# Machine-learning estimates for known or invented materials (not simulated directly)

an ML model of a dielectric-dependent hybrid + spin-orbit coupling gives NaxAg1−xNbO3 (x = 0.5)/SrTiO3 grown on PbSnO3(001) (remark: this method failed a lab check) a valence band step from the second layer to the first layer of 0.25 eV.
ML-r2SCAN meta-GGA predicts that TiZn on an a-HfO2 substrate, interfacial oxygen 7 nm⁻² (remark: a learned potential made the glass; this method failed a lab check) has an effective work function (EWF) of 3.92 eV.